Output of a DFT surrogate for real and hypothetical materials (not calculations).

Calculations on a Se antisite on the Cd site in BeCdSe2 (Pna21) (at the chemical potential limit most favorable to the defect) with ML-r²SCAN with HSE06 band edges (remark: further charges may be stable) yield a midgap formation energy of 1.51 eV.
With ML-r2SCAN, we obtain for the (112) surface plane of Fe5RhTa6 (Immm) an O adsorption energy (r2SCAN) of -2.59 eV.
With ML-r²SCAN with hybrid band edges, we obtain for a-HfO1.71N0.19 on top of GaN (remark: a learned potential made the glass; this method failed a lab check) a CBM of the insulator relative to the semiconductor of 1.59 eV.
With ML-r²SCAN+rVV10, we obtain for bilayer La2GeI2 (remark: this method failed a lab check) an energy per unit area required to separate the layers of 0.197 J/m^2.
With ML-r²SCAN with HSE06 band edges, we obtain for Be on B's site in BP (F-43m) (in the growth that favours it most) (remark: further charges may be stable) a midgap formation energy of 0.76 eV.
Calculations on La on the Hg site in As4HgIn4Se (R3m) with ML-HSE06 (remark: further charges may be stable) yield a (+1/0) thermodynamic transition level above the valence band edge of 0.29 eV.
With ML-r²SCAN+rVV10, we obtain for Ga2MgS2Se2 (Pmc21) (300 K) a kL (no isotope scattering) of 10.1 W/m-K.
With an ML model of the study of adsorption in HSE06 (starting from r²SCAN's structures), we obtain for the (130) surface plane of CIr3Si (Cmcm) an E_ads of CO (HSE06) of -1.81 eV.
With ML-r2SCAN, we obtain for GeNTi2 (P63/mmc) an unscreened plasma frequency ωp from the r²SCAN functional of 5.23 eV.
Calculations on the SnSe(100) [Pnma]/AlBr(110) [F-43m] heterojunction with ML-r²SCAN+rVV10 with HSE06 band edges yield a VBM of the film relative to the substrate of 0.67 eV.
Calculations on the PtGe2/Si(100) interface with ML-r²SCAN with HSE06 band edges (remark: this method failed a lab check) yield an electron barrier height of 0.72 eV.
Calculations on V2C on 3C-SiC(110) with ML-r2SCAN yield an interfacial energy γ of 2.72 J/m^2.